Crystal, Space group, Case, Theory, Remark, Result
KNbCl3F3, P21/c, -, ML-r²SCAN+rVV10, -, formation energy from the elements -2.63 eV atom⁻¹
amorphous Ge₀.₀₆Te₀.₆₅S₀.₂₉, -, -, ML-r²SCAN+rVV10, a learned potential made the glass, density 4.87 g/cc
Ba2NbF8, Pnma, W on Nb's site, ML-DD-RSH-CAM, further charges may be stable, (0/-) charge transition level above the VBM 4.75 eV
La₂SnS₅, Pbam, As(S), ML-r²SCAN with HSE06 band edges, further charges may be stable, (+/0) charge transition level above the VBM 0.43 eV